crystal; functional; remark; result
In₀.₁₂₅Al₀.₅Ga₀.₃₇₅Sb–AlAs heterointerface, strained to InAs (001); ML-HSE06+SOC; this method failed a lab check; CBO (AlAs relative to In₀.₁₂₅Al₀.₅Ga₀.₃₇₅Sb) -0.6 eV
In₀.₁₈₇₅Al₀.₃₁₂₅Ga₀.₅Sb–AlₓGa₁₋ₓSb (x = 0.4375) heterointerface, strained to GaSb (001); ML-HSE06+SOC; this method failed a lab check; CBO (Al₀.₄₃₇₅Ga₀.₅₆₂₅Sb relative to In₀.₁₈₇₅Al₀.₃₁₂₅Ga₀.₅Sb) 0.1 eV
AlAs₀.₆₂₅P₀.₁₈₇₅Sb₀.₁₈₇₅–InₓGa₁₋ₓP (x = 0.3125) heterointerface, strained to GaAs (001); ML-HSE06+SOC; this method failed a lab check; CBO (In₀.₃₁₂₅Ga₀.₆₈₇₅P relative to AlAs₀.₆₂₅P₀.₁₈₇₅Sb₀.₁₈₇₅) 0.2 eV
In₀.₆₂₅Al₀.₂₅Ga₀.₁₂₅As–In₀.₃₁₂₅Al₀.₂₅Ga₀.₄₃₇₅As heterointerface, strained to InAs (110); ML-HSE06+SOC; this method failed a lab check; CBO (In₀.₃₁₂₅Al₀.₂₅Ga₀.₄₃₇₅As relative to In₀.₆₂₅Al₀.₂₅Ga₀.₁₂₅As) 0.0 eV